Surrogate-model predictions

ML-predicted r2SCAN+rVV10 gives Pnnm Ti2Se(010) on Im-3m Ta(100) a work of separation of 3.66 J/m2.